Surrogate-model predictions

Calculations on the P4₂/mnm RuO₂ (110)/P6̄m2 MoC (101̄0) interface with estimated r2SCAN+rVV10 yield a work of separation of 2.4 J/m².
Calculations on the Pa3̄ CuS₂ (110)/Fd3̄m ZnGa₂O₄ (110) interface with estimated r2SCAN+rVV10 (remark: this method failed a lab check: work of separation) yield a work of separation of 1.2 J/m².
With estimated r2SCAN+rVV10, we obtain for the P6₃/mmc Ti (0001)/P3̄1m CdAs₂O₆ (101̄0) interface (remark: this method failed a lab check: work of separation) a work of separation of 5.9 J/m².
With estimated r2SCAN+rVV10, we obtain for Fm-3m CdF2(111) on Pnma TlAgTe(001) a work of separation of 0.3 J/m².
With estimated r2SCAN+rVV10, we obtain for the P3̄m1 PtTe₂ (0001)/Cmcm ZrSi₂ (010) interface a work of separation of 1.8 J/m².
With estimated r2SCAN+rVV10, we obtain for Pm-3m ScF3(110) on P4mm BaTiO3(110) a work of separation of 2.3 J/m².
With estimated r2SCAN+rVV10, we obtain for the P2₁/c NdS₂ (010)/P4₂/nmc HfO₂ (001) interface a work of separation of 0.9 J/m².
With estimated r2SCAN+rVV10, we obtain for the Fm3̄m Cs₂ZrCl₆ (110)/I4̄2d SiO₂ (110) interface a work of separation of 0.9 J/m².
Calculations on the P6/mmm YSi₂ (101̄0)/Pbca ZnSb (001) interface with estimated r2SCAN+rVV10 (remark: this method failed a lab check: work of separation) yield a work of separation of 0.9 J/m².
Calculations on Hf(0001) on TiSi2(010) (C54 structure) with estimated r2SCAN+rVV10 (remark: this method has passed no lab check, and failed one on pairs that react) yield a work of separation of 4 J/m².
Calculations on the I4/mmm In (110)/P3̄m1 Tm₂O₂S (011̄1) interface with estimated r2SCAN+rVV10 (remark: this method failed a lab check: work of separation) yield a work of separation of 0.8 J/m².
Calculations on Ta₂C (011̄2) covered by Ag (001) with estimated r2SCAN+rVV10 (remark: this method has passed no lab check, and failed one on pairs that react) yield a work of separation of 2.6 J/m².
With estimated r2SCAN+rVV10, we obtain for the I4/mmm WSi₂ (110)/Fm3̄m Th (111) interface a work of separation of 3.3 J/m².
Calculations on the P4/nmm ThOTe (001)/Pm3̄m CsAu (110) interface with estimated r2SCAN+rVV10 yield a work of separation of 0.3 J/m².
Calculations on the P6₃/mmc Pr (0001)/I4/mcm Fe₂B (101) interface with estimated r2SCAN+rVV10 yield a work of separation of 3.1 J/m².
Calculations on P63/m Nb3Se4(10-10) on Pnma Co2Si(001) with estimated r2SCAN+rVV10 yield a work of separation of 1.9 J/m².
Calculations on I4/mcm Cr5B3(112) on Cmcm SrSn(001) with estimated r2SCAN+rVV10 yield a work of separation of 2.2 J/m².
Calculations on I4/mcm Mo2B(101) on P63/mmc Cd(0001) with estimated r2SCAN+rVV10 yield a work of separation of 2.3 J/m².
Calculations on V₂C (110) covered by Ca (111) with estimated r2SCAN+rVV10 (remark: this method has passed no lab check, and failed one on pairs that react) yield a work of separation of 2.3 J/m².
With estimated r2SCAN+rVV10, we obtain for the Cmcm ZrSi (111)/Fd3̄m LiZn (100) interface a work of separation of 1.8 J/m².
With estimated r2SCAN+rVV10, we obtain for the P4/mbm Hf₃Si₂ (100)/I4/mcm Fe₂B (001) interface a work of separation of 4.3 J/m².
With estimated r2SCAN+rVV10, we obtain for the Pm3̄m SrMg (110)/Pmn2₁ Cu₂ZnSiS₄ (010) interface (remark: this method failed a lab check: work of separation) a work of separation of 1 J/m².
With estimated r2SCAN+rVV10, we obtain for the I4/mcm Ir₃Si (101)/I4/mcm TiSb₂ (112) interface a work of separation of 3.3 J/m².
Calculations on the Fm3̄m TiN (100)/I4₁/amd YSi₂ (001) interface with estimated r2SCAN+rVV10 yield a work of separation of 1.3 J/m².
Calculations on the C2/m Nb₆C₅ (111̄)/Fd3̄m Si (100) interface with estimated r2SCAN+rVV10 (remark: this method failed a lab check: work of separation) yield a work of separation of 2.8 J/m².
Calculations on the Ibam Ti₆Ge₅ (010)/P6₃/mmc Re (101̄1) interface with estimated r2SCAN+rVV10 yield a work of separation of 4.6 J/m².
Calculations on Pm-3m ScRh3(111) on Pnma Co2Si(001) with estimated r2SCAN+rVV10 yield a work of separation of 4.3 J/m².
Calculations on the Fm3̄m HfN (100)/I4/mcm W₅Si₃ (110) interface with estimated r2SCAN+rVV10 yield a work of separation of 2.9 J/m².
Calculations on the Fd3̄m ZrW₂ (111)/P4/mmm CoPt (101) interface with estimated r2SCAN+rVV10 yield a work of separation of 5.3 J/m².
With estimated r2SCAN+rVV10, we obtain for P63/mmc Co(0001) on Fm-3m CsF(110) (remark: this method failed a lab check: work of separation) a work of separation of 0.4 J/m².
With estimated r2SCAN+rVV10, we obtain for the I4/mmm VNi₃ (001)/I4/mcm Nb₅Si₃ (110) interface a work of separation of 4.8 J/m².
With estimated r2SCAN+rVV10, we obtain for I41/amd YSi2(001) on P63/mmc Nb4AlC3(0001) a work of separation of 4.1 J/m².